ML estimates for materials that may not exist (not first-principles results).

ML-r2SCAN+rVV10 run on Sr₃Bi₃Pd₂C (P222₁) finished: ħω_p,min = 1.3 eV
ML-r2SCAN run on Sc₆SnGe₂S₃ (C2/m) finished: ħω_p,min = 2.3 eV
ML-r2SCAN run on TaMgIr₆ (P4/mmm) finished: ħω_p,min = 5.1 eV
ML-r2SCAN run on TiFeCoGe (Pmmm) finished: ħω_p,min = 2.9 eV
ML-r2SCAN run on TaZrTiIr (Imm2) finished: ħω_p,min = 3.1 eV
ML-r2SCAN run on Y₃Pt₂In₃ (P6̄2m) finished: ħω_p,min = 3.3 eV
ML-r2SCAN run on Ti₄IrBi₂ (I4/mcm) finished: ħω_p,min = 1.0 eV
ML-r2SCAN run on Sc₆SnGe₂ (P6̄2m) finished: ħω_p,min = 1.4 eV
ML-r2SCAN run on Mg3Ag2Zn (P4/mmm) finished: ħω_p,min = 7.4 eV
ML-r2SCAN run on LaYAl₄Sb₆Rh₆ (P4/mmm) finished: ħω_p,min = 2.0 eV
ML-r2SCAN run on Sr2YCa (P4mm) finished: ħω_p,min = 1.1 eV
ML-r2SCAN run on Mo₄GeN₂P (P6̄m2) finished: ħω_p,min = 3.3 eV
ML-r2SCAN run on Ca₂ScRh₃As₄ (P4̄m2) finished: ħω_p,min = 2.1 eV
ML-r2SCAN run on Sr₇Co₄As₉ (Pmmm) finished: ħω_p,min = 0.4 eV
ML-r2SCAN run on MnIr4Co7 (P-1) finished: ħω_p,min = 3.3 eV
ML-r2SCAN run on MgPd₃Zn (R3̄) finished: ħω_p,min = 5.0 eV
ML-r2SCAN run on Ti₅GeIn₄ (P4/mmm) finished: ħω_p,min = 1.7 eV
ML-r2SCAN run on Zr8Fe2Rh (C2/m) finished: ħω_p,min = 1.8 eV
ML-r2SCAN run on Ni₂NbAl (P6₃/mmc) finished: ħω_p,min = 1.8 eV
ML-r2SCAN+rVV10 run on Ca₄Y₆Lu₂Sb₂Te₉ (P6̄m2) finished: ħω_p,min = 2.0 eV
ML-r2SCAN+rVV10 run on SbGeSe3 (C2/m) finished: ħω_p,min = 0.8 eV
ML-r2SCAN run on ScAl5Sn2W3 (Pca21) finished: ħω_p,min = 1.8 eV
ML-r2SCAN run on TaV₂Co₅ (I4/mmm) finished: ħω_p,min = 2.6 eV
ML-r2SCAN run on Mg₄GaP₃ (Pmm2) finished: ħω_p,min = 1.0 eV
ML-r2SCAN run on Y₂Mg₁₂Pd₇ (R3̄m) finished: ħω_p,min = 3.6 eV
ML-r2SCAN run on Sc5Pd2Bi (I4/mcm) finished: ħω_p,min = 1.6 eV
ML-r2SCAN run on SrPt₂Ga₅ (Immm) finished: ħω_p,min = 4.4 eV
ML-r2SCAN run on Fe₅Si₂GePt₁₄ (Immm) finished: ħω_p,min = 2.5 eV
ML-r2SCAN run on Sr₃Co₇Zn₂ (R3̄m) finished: ħω_p,min = 2.1 eV
ML-r2SCAN run on ScTi3Ir2 (Pmc21) finished: ħω_p,min = 1.9 eV
ML-r2SCAN+rVV10 run on Pa₆MnTe₂ (P6̄2m) finished: ħω_p,min = 1.8 eV
ML-r2SCAN run on ScPd8Ag2 (C2/m) finished: ħω_p,min = 3.1 eV